melt-quenched amorphous As0.26Sb0.18Te0.38Se0.18
functional: an ML model of a learned potential
mass density: 5.35 g/cc

Y2Se3 (Fddd, #70), Se monovacancy
functional: ML-HSE06
remark: further charges may be stable
E(0/+1) - E_VBM: 1.99 eV